Estimated by a model fitted to DFT

Crystal  Symmetry  Case  Method  Result
monoclinic HfO2  P21/c  I on O's site next to N on O's site  ML-predicted HSE06  complex binding energy for Fermi level at the host's own trapped hole's level (isolated defects minus complex) -2.54 eV
beta-gallia  -  Cd_Ga–In_Ga pair  estimated HSE06  complex binding energy for Cd_Ga• + In_Ga× → (Cd_Ga–In_Ga)• (isolated defects minus complex) 0 eV